- Ho$_4$TeO$_2$ (space group Cmcm, #63): ML-r2SCAN plasmonic quality factor −ε$_1$/ε$_2$ at 633 nm 0.18
- Ag2OGa6 (space group C2/m): ML-r2SCAN plasmonic quality factor −ε$_1$/ε$_2$ at 633 nm 0.37
- ZnSn$_2$ intermetallic (space group I4$_1$/acd, #142): ML-r2SCAN plasmonic quality factor −ε$_1$/ε$_2$ at 633 nm 1.68
- Sr12Ti11Mo3N (space group Cm): ML-r2SCAN plasmonic quality factor −ε$_1$/ε$_2$ at 633 nm 0.16
- Cu$_2$C (copper carbide) (space group P4/nmm, #129): ML-r2SCAN plasmonic quality factor −ε$_1$/ε$_2$ at 633 nm 0.44
- Fe$_7$Si (iron silicide) (space group I4/mmm, #139): ML-r2SCAN plasmonic quality factor −ε$_1$/ε$_2$ at 633 nm 0.19
- Ca2Pd3Ga (space group R-3m): ML-r2SCAN plasmonic quality factor −ε$_1$/ε$_2$ at 633 nm 0.64
- Ag$_3$CrS$_4$ (silver chromium sulfide) (space group Pmn2$_1$, #31): ML-r2SCAN plasmonic quality factor −ε$_1$/ε$_2$ at 633 nm 0.02
- Y$_2$Ir$_2$Al$_3$ intermetallic (space group C2/m, #12): ML-r2SCAN plasmonic quality factor −ε$_1$/ε$_2$ at 633 nm 0.20
- ZrY$_7$Sn$_2$ intermetallic (space group I4/mmm, #139): ML-r2SCAN plasmonic quality factor −ε$_1$/ε$_2$ at 633 nm 0.10
- V$_4$Ga$_{39}$Mo$_3$Ir$_7$ intermetallic (space group Amm2, #38): ML-r2SCAN plasmonic quality factor −ε$_1$/ε$_2$ at 633 nm 0.00
- Hf2Pd3P3 (space group Pnma): ML-r2SCAN plasmonic quality factor −ε$_1$/ε$_2$ at 633 nm 0.00